Output of a DFT surrogate for possibly hypothetical materials (not calculations):

[ML-r2SCAN+rVV10] Ag2HgS2 (#14): effective mass of holes = 1.1 m₀
[ML-r2SCAN] As6FeNb3O18 (#1): effective mass of holes = 9 m₀
[ML-r2SCAN] Ba9La8Y4O27 (#166): effective mass of holes = 2.5 m₀
[ML-r2SCAN+rVV10] SrAgAuGeSe4 (#5): effective mass of holes = 0.4 m₀
[ML-r2SCAN+U+rVV10] (CH4)2Mn3(P2O7)2·2H2O (#14): effective mass of holes = 23 m₀
[ML-r2SCAN+rVV10] Rb2Ge2Si2S9 (Pmn21): effective mass of holes = 3 m₀
[ML-r2SCAN+rVV10] KPaCl6 (#166): effective mass of holes = 2.3 m₀
[ML-r2SCAN] Hg3GeS2F14 (#6): effective mass of holes = 4 m₀
[ML-r2SCAN+rVV10] Se4S4 (#15): effective mass of holes = 1.0 m₀
[ML-r2SCAN] CaHf(PO4)2 (C2/c): effective mass of holes = 4 m₀
[ML-r2SCAN+U] Mn4OF8 (#9): effective mass of holes = 9 m₀
[ML-r2SCAN+U] MnTl6AuO8 (C2): effective mass of holes = 2.0 m₀
[ML-r2SCAN+rVV10] C20H22K2F12O4Se4 (#2): effective mass of holes = 8 m₀
[ML-r2SCAN] AlWO4Br (P-1): effective mass of holes = 2.2 m₀
[ML-r2SCAN+rVV10] KPdPaSe3 (#22): effective mass of holes = 1.7 m₀
[ML-r2SCAN] ErZn3As3 (#148): effective mass of holes = 0.31 m₀
[ML-HSE06 with spin-orbit coupling where it matters, averaged at 300 K, over all directions] BaSr2As2 (P-3m1): direction-averaged hole mass from HSE06 = 1.2 m₀
[ML-r2SCAN+rVV10] In2NpBr4F2 (#12): effective mass of holes = 1.5 m₀
[ML-r2SCAN+rVV10] KSF5 (#62): effective mass of holes = 11 m₀
[ML-r2SCAN+rVV10] C10H8CdClN3Te (#2): effective mass of holes = 5 m₀
[ML-r2SCAN+rVV10] C16H16N2O3Be (#2): effective mass of holes = 10 m₀
[ML-r2SCAN] Na3Zn2AuO6 (#12): effective mass of holes = 2.8 m₀
[ML-r2SCAN+U] Ni4Ag2RuF14 (#9): effective mass of holes = 13 m₀
[ML-r2SCAN+rVV10] C15H9F5P2O2 (#2): effective mass of holes = 10 m₀
[ML-r2SCAN] SrGa2O4 (P21/c): effective mass of holes = 12 m₀
[ML-r2SCAN+rVV10] KAgZnCl4 (P21/m): effective mass of holes = 2.4 m₀
[ML-r2SCAN] BaSnGa4O8 (#44): effective mass of holes = 4 m₀
[ML-r2SCAN] BaAl2Ge2O8 (#14): effective mass of holes = 18 m₀
[ML-r2SCAN] RbCu2(SeO4)2(OH)·H2O (#8): effective mass of holes = 8 m₀
[ML-r2SCAN+rVV10] Pa3H8C12N2O2F17 (#2): effective mass of holes = 10 m₀
[ML-r2SCAN] Bi2RuO5 (#14): effective mass of holes = 3 m₀
[ML-r2SCAN+rVV10, without spin-orbit coupling, averaged at 300 K, over all directions] Ag2CdGeSe2S2 (#42): average effective mass of holes = 0.7 m₀